These calculated values have been blurred a little, so none is exact.

The approximate r2SCAN data give the interface segregation energy E_seg with respect to bulk Si for indium occupying Ge or Si lattice sites at the interface of Si0.75Ge0.25 on (110)-oriented silicon (2D concentration of 1.19×10¹⁴ atoms per cm²) (remark: the alloy is an ordered stand-in) as about -0.18 eV.
[approximate r2SCAN] The E(-1/0) - E_VBM for Al on Si's site next to Ti on Hf's site in HfSiO4 (I41/amd) is about 0.05 eV.
Entry for a tetragonal Zr2Ni(110)/orthorhombic GeF2(101) Schottky contact (remark: this method failed a lab check: a barrier's change between two metals on one substrate): approximate r2SCAN+rVV10 with HSE06 band edges barrier height ΦBp = 2.31 eV.
Result for Re migration by the vacancy mechanism in Al (Fm-3m, fcc, on Al's site, paired with a vacancy of Al) (remark: The lowest form has the vacancy as far from the guest as the definition allows, so they may repel, and be kept together only by the definition), approximate r2SCAN level, binding energy of the solute-vacancy pair (positive when bound): 0.0 eV.
The approximate HSE06 with spin–orbit coupling segregation energy ΔE_seg vs. bulk for Si-site Sb at the junction of amorphous Ti0.50Si0.50 with Si (sample no. 8, layer 1, site no. 4, local environment: 2 Ti, 2 Si) is -1.8 eV.
The approximate HSE06 data give the E(-2/-1) - E_VBM for Ca on Ga's site next to Zn on Ga's site in wurtzite GaN (P63mc) as 0.96 eV.
The migration barrier along [0 0 1] obtained with approximate r2SCAN for Ag migration by the interstitial mechanism in Si3N4 (P63/m, β-phase, charge +1) is 0.54 eV.
Q: What is the approximate HSE06 E_CBM - E(-3/-2) for Ga on Zr's site next to a vacancy of O in monoclinic ZrO2 (P21/c)? A: 0.25 eV.
